Within ML-r2SCAN+rVV10, single-layer HfS2 contacted by Ir(111) is found to have an unrelaxed work of separation W_sep of 1.4 J/m^2.
Within ML-GGA-PBEsol, Na3Sm2Cd6Ni2 (I4_1/a, no. 88) is found to have a room-temperature resistivity of 53 μΩ cm.
Within ML-r2SCAN+rVV10, C18H14N2O2S2 (P2_1/c, no. 14) is found to have a formation energy of -0.1 eV/atom.
Within ML-r2SCAN+rVV10, a (010)-oriented surface of LaGaSe2 (Cmcm, no. 63) is found to have a work function Φ of 4.4 eV.
Pt(111) on Bi2O3(010) (bismite structure) was studied in ML-r2SCAN+rVV10 with HSE06 band edges, where its electron barrier height equals 1.8 eV.
Ag2CdGeSeS3 (Cm, no. 8) was studied in ML-r²SCAN (remark: without LO-TO splitting), where its highest optical phonon frequency at Γ equals 370 cm-1.
Rh(001) on top of MoO2(010) was studied in ML-r2SCAN+rVV10 (remark: this method failed a lab check), where its ideal work of separation (W_sep) equals 2.2 J/m^2.
SrLa7 (Immm, no. 71) was studied in ML-r²SCAN, where its bulk modulus B equals 21 GPa.